Compound & Space group & Case & Method & Result \\
\hline
NbPO$_{4}$ & No. 14 & temp. 300 K & ML-r2SCAN+U & κ$_{lat}$ without phonon-isotope scattering 6.5 W/mK \\
Zn5Ni5Ir2Au & Pm-3n & - & ML-r2SCAN & G 65 GPa \\